Ge vacancy in Zn2SnGeP4 [I-4] (in the growth that favours it most) was studied in ML-r²SCAN with HSE06 band edges (remark: further charges may be stable), where its formation energy E_f of the defect with charge -1 for a Fermi level at the top of the valence band equals 3.40 eV.
Within ML-r²SCAN with HSE06 band edges, a hydrogen interstitial (H_{i}) in MgCN2 [R-3m] (in the growth regime where the defect forms most readily) (remark: further charges may be stable) is found to have a formation energy E_f of the defect with charge -1 for a Fermi level at the top of the valence band of 5.33 eV.
A hydrogen interstitial (H_{i}) in ZnPdF6 [R-3] (in the growth regime where the defect forms most readily) was studied in ML-r²SCAN with HSE06 band edges (remark: further charges may be stable), where its formation energy E_f of the defect with charge -1 for a Fermi level at the top of the valence band equals 4.91 eV.
A boron dopant on a gallium site (B_{Ga}) in ordered Ga0.5Al0.5As [P-4m2] (in the growth regime where the defect forms most readily) was studied in ML-r²SCAN with HSE06 band edges (remark: further charges may be stable), where its formation energy E_f of the defect with charge -1 for a Fermi level at the top of the valence band equals 3.22 eV.